Machine-learning estimates for real and hypothetical materials (not first-principles results):

When the (11-21) surface of HfPtAl in P-62m is calculated with ML-r²SCAN, the energy of fluorine adsorption with the regularized-restored SCAN (r²SCAN) functional is -2.53 eV.

We ran an ML model of the study of adsorption in HSE06 (starting from r2SCAN+rVV10's structures) on intermetallic LaTmIn6(001) in P4/mmm and found that its hybrid-DFT (HSE06) adsorption energy for *O is -0.92 eV.

We ran ML-r²SCAN on Co4Hf2La3Si5Ge(001) in I4/mmm and found that its r2SCAN-calculated adsorption energy E_ads for OOH is 1.80 eV.

When SnIn2K2GeP4(01-18) in R3m is calculated with ML-r²SCAN, the r2SCAN-calculated adsorption energy E_ads for COOH is -1.04 eV.

When Al6Fe4MnCd4S20(11-1) in C2 is calculated with an ML model of the study of adsorption in HSE06+D4 (starting from r2SCAN's structures), the ΔE_ads(OH) at the HSE06-D4 level is 0.09 eV.

When the (11-20) surface of ScInTe3 in R3m is calculated with ML-RPBE, the DFT-RPBE adsorption energy E_ads of H is 0.46 eV.

When the (310) surface of mercury zinc beryllium telluride (HgZnBeTe3) in C2221 is calculated with ML-r²SCAN, the energy of chlorine adsorption with the regularized-restored SCAN (r²SCAN) functional is -0.25 eV.

When intermetallic Pt2CuGa(101) in P4/mmm is calculated with ML-RPBE, the energy of adsorption of CO (GGA-RPBE) is -1.21 eV.

When the (130) surface of lithium tantalum oxide (Li2TaO3) in Pmmm is calculated with an ML model of the study of adsorption in HSE06 (starting from r2SCAN's structures), the hybrid-DFT (HSE06) adsorption energy for *H is -0.52 eV.

We ran ML-r²SCAN on the (100) surface of Hf3Ga2As in Pbcm and found that its r2SCAN-calculated adsorption energy E_ads for CO is -2.28 eV.

When intermetallic CoZn2Au2(01-1) in P-1 is calculated with ML-RPBE, the DFT-RPBE adsorption energy E_ads of H is 0.03 eV.

We ran an ML model of the study of adsorption in HSE06 (starting from r2SCAN's structures) on the (210) surface of strontium indium arsenide (SrIn2As2) in P2/m and found that its HSE06 adsorption energy of CO is -0.14 eV.

When the (131) surface of CdMg2O6 in C2/m is calculated with ML-r²SCAN, the energy of hydrogen adsorption with the regularized-restored SCAN (r²SCAN) functional is -0.73 eV.

When the (110) surface of Zr2ThN3 in I4/mmm is calculated with ML-RPBE, the DFT-RPBE adsorption energy E_ads of H is -0.41 eV.

We ran ML-r²SCAN on Zr2SiHN(102) in P4/nmm and found that its energy of hydrogen adsorption with the regularized-restored SCAN (r²SCAN) functional is -0.61 eV.

We ran an ML model of the study of adsorption in HSE06 (starting from r2SCAN+rVV10's structures) on AlZnAsS(010) in Pmn21 and found that its hybrid-DFT (HSE06) adsorption energy for *O is 1.67 eV.